A fitted model's guesses

Within ML-r2SCAN+rVV10, Sr2TiGe (R3m, rhombohedral) is found to have a free-carrier plasma energy without interband screening of 1.8 eV.